Machine-learning estimates for materials that may not exist.

1. barium tantalum oxide Ba₅Ta₂O₁₀ in Cc, (010) facet, from the bulk band edges: ML-HSE06 VBM depth below vacuum 4.3 eV
2. magnesium iridium sulfide MgIr₂S₄ in Pn3̄: ML-r2SCAN+rVV10 compression modulus 128 GPa
3. Ca₄As₂Se in Fd3̄m: ML-r2SCAN+rVV10 hole effective mass m_p* 3.0 m_e
4. Sb₃OFe₃ in P6₃/m, neutral Sb vacancy, Sb-rich limit: ML-r2SCAN+rVV10 energy of formation 1.0 eV
5. SrNiIrSn2 in Pmmn: ML-r2SCAN ΔH_f -0.5 eV/atom
6. ScCu₂Ga on AlGaSb₂(001): ML-r2SCAN interface energy per unit area 0.3 J/m^2
7. K on AlGaN2(000-1): ML-r2SCAN with HSE06 band edges (remark: this method failed a lab check) n-type barrier height 3.3 eV
8. barium tin oxide (011̄2) surface in R3̄c: ML-r2SCAN E_surf 1.3 J/m^2
9. barium dysprosium gallium oxide BaDy₃Ga₅O₁₃ in R3: ML-HSE06+D3 ΔH_f -2.7 eV/atom
10. lanthanum palladium oxide La₄PdO₇ in P1̄: ML-r2SCAN shear modulus G 51 GPa
11. SrGe on BP(001): ML-r2SCAN with HSE06 band edges (remark: this method failed a lab check) n-type barrier height 1.0 eV
12. MgGa2GeO6 in P-1, (01-1) surface: ML-r2SCAN+rVV10 VBM depth below vacuum 7.3 eV
13. amorphous 94.7ZrO₂·5.3Y₂O₃: ML-r2SCAN (remark: a learned potential made the glass) static dielectric constant 24
14. CsKTlMoF₆ in P2₁/m: ML-HSE06 predicted band gap E_g 3.7 eV
15. amorphous 82.2TiO₂·7.2La₂O₃·3.9Ga₂O₃·6.7SrO: ML-r2SCAN+rVV10 (remark: a learned potential made the glass) ΔE_f -3.3 eV/atom
16. lithium thorium telluride Li₈ThTe₆ in R3̄: ML-HSE06 predicted band gap E_g 2.8 eV
17. Nb₂AlC on Si(110), with Mo segregated at the interface: ML-r2SCAN with HSE06 band edges (remark: this method failed a lab check) n-type barrier height 0.3 eV
18. scandium vanadium oxide ScV₃O₆ in P1: ML-r2SCAN+U ΔH_f -2.9 eV/atom
19. cesium indium sulfide CsIn₃S₅ in P2₁/c: ML-r2SCAN electronic contribution to the dielectric constant from r2SCAN 5.1
20. YbLiO2 in F222, (111) surface, from the bulk band edges: ML-HSE06 VBM depth below vacuum 5.9 eV
21. Be₄Te₃Se in P4̄m2, Ga substitutional on Be: ML-HSE06 (remark: further charges may be stable) donor level (+/0) above E_v 2.1 eV
22. Fe₃Ru on a-Al₂O₃, with 4.5 O/nm² at the interface: ML-r2SCAN (remark: a learned potential made the glass; this method failed a lab check) effective work function of the metal on the dielectric 5.1 eV
23. Sr₄Zr₇ScTaO₂₂ in Pmm2, T/K = 300: ML-r2SCAN isotopically pure lattice thermal conductivity 2.9 W/(m K)
24. amorphous Al40Pb25Ge23Fe12 oxynitride with 9% N: ML-r2SCAN with HSE06's shift (remark: a learned potential made the glass; this method failed a lab check) predicted Tauc gap 3.8 eV
25. AGS in P2/m, Ga vacancy: ML-HSE06 (remark: further charges may be stable) acceptor level (0/-) above E_v 0.5 eV
26. PdAsO4 in C2/c, O migration by the vacancy mechanism, charge: -2, path: the easiest: ML-r2SCAN on a learned potential's paths migration energy ΔE_m 1.1 eV
27. Sc2Co6SiMo9C3 in Cm: ML-HSE06 predicted band gap E_g 0.0 eV
28. Ba4ScBiS9 in P1: ML-r2SCAN and r2SCAN+rVV10 ε(0) 17
29. C₁₃H₁₁BrO₅ in P1̄: ML-r2SCAN+rVV10 hole effective mass m_p* 8 m_e
30. Sn2VO4 in C2/c: ML-r2SCAN+U compression modulus 46 GPa
31. zirconium molybdenum carbide ZrMoC₂ in P3̄1m: ML-r2SCAN compression modulus 289 GPa
32. Y-In-Al compound Y₉In₂Al in P4/mmm: ML-r2SCAN shear modulus G 32 GPa